At the ML-r2SCAN with HSE06's shift level, a-Ta0.57Mg0.43O1.85 (remark: a learned potential made the glass; this method failed a lab check) shows a predicted optical band gap Eg from the Tauc plot of 4.91 eV.

At the ML-r2SCAN with HSE06's shift level, a-Ti0.42Hf0.33Zr0.25Ox (remark: a learned potential made the glass; this method failed a lab check) shows a predicted optical band gap Eg from the Tauc plot of 4.26 eV.

According to ML-r2SCAN with HSE06's shift, a-Pb0.76Y0.16Sn0.08O1.16 (remark: a learned potential made the glass; this method failed a lab check) has a predicted optical band gap Eg from the Tauc plot of 2.63 eV.

At the ML-r2SCAN with HSE06's shift level, a-Te0.37Ge0.28Se0.18In0.17 (remark: a learned potential made the glass; this method failed a lab check) shows a predicted optical band gap Eg from the Tauc plot of 0.63 eV.

According to ML-r2SCAN with HSE06's shift, amorphous silicon aluminum boron oxynitride (Si0.45Al0.3B0.25O0.774N0.634) (remark: a learned potential made the glass; this method failed a lab check) has a predicted optical band gap Eg from the Tauc plot of 5.19 eV.

At the ML-r2SCAN with HSE06's shift level, a-Hf0.37Sc0.33La0.3O1.69 (remark: a learned potential made the glass; this method failed a lab check) shows a predicted optical band gap Eg from the Tauc plot of 5.41 eV.

According to ML-r2SCAN with HSE06's shift, amorphous Si47Al31S22 oxide (remark: a learned potential made the glass; this method failed a lab check) has a predicted optical band gap Eg from the Tauc plot of 7.01 eV.

At the ML-r2SCAN with HSE06's shift level, amorphous silicon boron oxynitride (Si0.96B0.04O0.44N1.027) (remark: a learned potential made the glass; this method failed a lab check) shows a predicted optical band gap Eg from the Tauc plot of 4.79 eV.

According to ML-r2SCAN with HSE06's shift, amorphous Ge28As44Se24Te4 (remark: a learned potential made the glass; this method failed a lab check) has a predicted optical band gap Eg from the Tauc plot of 0.82 eV.

At the ML-r2SCAN with HSE06's shift level, a-Se0.41In0.39Te0.16As0.04 (remark: a learned potential made the glass; this method failed a lab check) shows a predicted optical band gap Eg from the Tauc plot of 0.97 eV.

At the ML-r2SCAN with HSE06's shift level, amorphous silicon aluminum boron oxynitride (Si0.62Al0.27B0.11O0.724N0.724) (remark: a learned potential made the glass; this method failed a lab check) shows a predicted optical band gap Eg from the Tauc plot of 5.13 eV.

At the ML-r2SCAN with HSE06's shift level, amorphous Te35Ge34Al31 oxide (remark: a learned potential made the glass; this method failed a lab check) shows a predicted optical band gap Eg from the Tauc plot of 4.14 eV.

At the ML-r2SCAN with HSE06's shift level, a-Hf0.7Ta0.18Al0.12O2.03 (remark: a learned potential made the glass; this method failed a lab check) shows a predicted optical band gap Eg from the Tauc plot of 5.04 eV.

At the ML-r2SCAN with HSE06's shift level, amorphous Se25As14Sb7Ti54 (remark: a learned potential made the glass; this method failed a lab check) shows a predicted optical band gap Eg from the Tauc plot of 2.42 eV.

According to ML-r2SCAN with HSE06's shift, amorphous aluminum zirconium silicon oxynitride (Al0.82Zr0.11Si0.07O0.636N0.636) (remark: a learned potential made the glass; this method failed a lab check) has a predicted optical band gap Eg from the Tauc plot of 3.97 eV.

According to ML-r2SCAN with HSE06's shift, amorphous zinc boron silicon oxynitride (Zn0.66B0.23Si0.11O0.664N0.374) (remark: a learned potential made the glass; this method failed a lab check) has a predicted optical band gap Eg from the Tauc plot of 3.00 eV.

According to ML-r2SCAN with HSE06's shift, a-Zr0.72Te0.28Ox (remark: a learned potential made the glass; this method failed a lab check) has a predicted optical band gap Eg from the Tauc plot of 4.12 eV.

At the ML-r2SCAN with HSE06's shift level, amorphous Si85Ba7Al6B2 oxynitride with 41% N (remark: a learned potential made the glass; this method failed a lab check) shows a predicted optical band gap Eg from the Tauc plot of 5.18 eV.

At the ML-r2SCAN with HSE06's shift level, a-Te0.43Ge0.4Sb0.15In0.02 (remark: a learned potential made the glass; this method failed a lab check) shows a predicted optical band gap Eg from the Tauc plot of 0.35 eV.

According to ML-r2SCAN with HSE06's shift, a-Ti0.69Hf0.26Nb0.05O2.02 (remark: a learned potential made the glass; this method failed a lab check) has a predicted optical band gap Eg from the Tauc plot of 4.09 eV.

At the ML-r2SCAN with HSE06's shift level, amorphous niobium yttrium boron oxynitride (Nb0.68Y0.22B0.1O2.02N0.106) (remark: a learned potential made the glass; this method failed a lab check) shows a predicted optical band gap Eg from the Tauc plot of 4.02 eV.

According to ML-r2SCAN with HSE06's shift, amorphous Ge36Se43Te21 (remark: a learned potential made the glass; this method failed a lab check) has a predicted optical band gap Eg from the Tauc plot of 0.94 eV.

At the ML-r2SCAN with HSE06's shift level, a-Ti0.6Hf0.4Ox (remark: a learned potential made the glass; this method failed a lab check) shows a predicted optical band gap Eg from the Tauc plot of 4.14 eV.

According to ML-r2SCAN with HSE06's shift, amorphous bismuth zirconium hafnium barium oxynitride (Bi0.7Zr0.2Hf0.07Ba0.03O1.138N0.321) (remark: a learned potential made the glass; this method failed a lab check) has a predicted optical band gap Eg from the Tauc plot of 2.67 eV.